Estimates for ideal, clean interfaces

ML-r2SCAN+rVV10 predicts that Im-3m Mo(110) on I41/amd ScVO4(100) (remark: this method failed a lab check: work of separation) has an interface separation energy of 1.57 J m⁻².
ML-r2SCAN+rVV10 predicts that Ni$_3$Sn$_4$(100) (C2/m)/FeCo(110) (Pm$\bar{3}$m) has an interface separation energy of 3.24 J m⁻².
ML-r2SCAN+rVV10 gives Pt$_2$Si(101) (I4/mmm)/CaF$_2$(110) (Fm$\bar{3}$m) (remark: this method failed a lab check: work of separation) an interface separation energy of 0.45 J m⁻².
ML-r2SCAN+rVV10 gives Zr$_5$Si$_3$(10$\bar{1}$0) (P6$_3$/mcm)/ZnSnP$_2$(110) (I$\bar{4}$2d) (remark: this method failed a lab check: work of separation) an interface separation energy of 2.76 J m⁻².
ML-r2SCAN+rVV10 gives Pb(110) (Fm$\bar{3}$m)/Bi$_2$MgO$_6$(110) (P4$_2$/mnm) (remark: this method failed a lab check: work of separation) an interface separation energy of 2.88 J m⁻².
ML-r2SCAN+rVV10 predicts that CoPt(001) (P4/mmm)/GeSe(100) (Pnma) (remark: this method failed a lab check: work of separation) has an interface separation energy of 2.54 J m⁻².
ML-r2SCAN+rVV10 predicts that Cmcm ZrSi2(021) on Fm-3m GeTe(111) (remark: this method failed a lab check: work of separation) has an interface separation energy of 0.92 J m⁻².
ML-r2SCAN+rVV10 predicts that YVO$_4$(100) (I4$_1$/amd)/Ca$_2$GeO$_4$(101) (Pnma) has an interface separation energy of 1.24 J m⁻².
ML-r2SCAN+rVV10 gives Fm-3m AcH2(110) on Im-3m Li(111) an interface separation energy of 1.04 J m⁻².
ML-r2SCAN+rVV10 predicts that Ba(110)/tugarinovite-type MoO$_2$(010) (remark: this method has passed no lab check, and failed one on pairs that react) has a work of interfacial separation per unit area of 2.31 J m⁻².
ML-r2SCAN+rVV10 predicts that Nb$_4$O$_5$(100) (P4$_2$/nmc)/MnPt(110) (P4/mmm) has an interface separation energy of 3.03 J m⁻².
ML-r2SCAN+rVV10 predicts that MoSi$_2$(101) (I4/mmm)/CaWO$_4$(001) (I4$_1$/a) (remark: this method failed a lab check: work of separation) has an interface separation energy of 0.64 J m⁻².
ML-r2SCAN+rVV10 predicts that LaPb$_3$(100) (Pm$\bar{3}$m)/Ta(100) (Im$\bar{3}$m) has an interface separation energy of 2.21 J m⁻².
ML-r2SCAN+rVV10 gives I41md NbAs(101) on P4/mbm Mo3B2(110) an interface separation energy of 4.09 J m⁻².
ML-r2SCAN+rVV10 predicts that Co(0001)/scheelite-type LiYF$_4$(112) (remark: this method failed a lab check: a work of adhesion's change between two substrates) has a work of interfacial separation per unit area of 0.57 J m⁻².
ML-r2SCAN+rVV10 gives Ag(100) (Fm$\bar{3}$m)/MgF$_2$(110) (P4$_2$/mnm) (remark: this method failed a lab check: work of separation) an interface separation energy of 0.47 J m⁻².